Formula  Space group  Functional  Product of resistivity and mean free path [×10⁻¹⁶ Ω m²]
AcRhTiO6  P312  ML-r²SCAN  289
Zr6Ti9Bi4C7N  P-3c1  ML-r²SCAN  19.7
Ga2Si3Ni21S8  P1  ML-r²SCAN  39.5
YbNiCr2  Cmcm  ML-r²SCAN  18.7